compound, space group, system, method, remark, result
BaAgScSe3, P21/m, -, ML-HSE06, -, predicted energy gap 1.42 eV
ZrMo2 on GaN(10-10), -, -, ML-r²SCAN with HSE06 band edges, this method failed a lab check, Schottky barrier height for electrons 0.78 eV
cadmium magnesium selenide (Cd4MgSe5), I-4, (2 1 0) face, ML-r2SCAN, -, ionization potential (IP) 6.09 eV
NbIr3(100) on dimolybdenum nitride (001), -, -, ML-r²SCAN+rVV10, this method failed a lab check, separation work 4.71 J m⁻²